{"compound": "monoclinic BaCaTe2", "space_group": "C2/m", "method": "ML-r²SCAN+rVV10", "formation energy [eV/atom]": -1.97}
{"compound": "rhombohedral scandium oxyhydroxide", "space_group": "R-3m", "method": "ML-r2SCAN", "formation energy [eV/atom]": -2.77}
{"compound": "trigonal Mn2ThO6", "space_group": "P-31m", "method": "ML-r²SCAN+U", "formation energy [eV/atom]": -2.67}
{"compound": "trigonal Al2Zn2Si2Bi2Sb2O17", "space_group": "P312", "method": "ML-r2SCAN", "formation energy [eV/atom]": -2.18}